Estimated by a model fitted to DFT

Compound  Functional  Remark  Result
Zr(0001) on top of Ni₂B(112)  estimated r2SCAN+rVV10  this method has passed no lab check, and failed one on pairs that react  separation work 4.84 J/m²
Pm-3m LaZn(111) on P4/mmm FePd(001)  estimated r2SCAN+rVV10  -  ideal work of separation (W_sep) 2.98 J/m²
P63/mmc Be(10-11) on Fm-3m K2Pt(111)  estimated r2SCAN+rVV10  this method failed a lab check: work of separation  ideal work of separation (W_sep) 0.62 J/m²
tetragonal CuAu(001) grown on orthorhombic Sc₂Te₃(001)  estimated r2SCAN+rVV10  this method failed a lab check: work of separation  ideal work of separation (W_sep) 1.48 J/m²
cubic CuBr(110) grown on cubic CoAl₂O₄(110)  estimated r2SCAN+rVV10  -  ideal work of separation (W_sep) 0.87 J/m²
hexagonal C(0001) grown on trigonal SrMg₂N₂(0001)  estimated r2SCAN+rVV10  this method failed a lab check: work of separation  ideal work of separation (W_sep) 0.55 J/m²
cubic AcH₂(111) grown on cubic Cs₂TeCl₆(110)  estimated r2SCAN+rVV10  this method failed a lab check: work of separation  ideal work of separation (W_sep) 2.06 J/m²
bcc Mo(110) grown on half-Heusler YNiSb(110)  estimated r2SCAN+rVV10  this method failed a lab check: work of separation  ideal work of separation (W_sep) 3.39 J/m²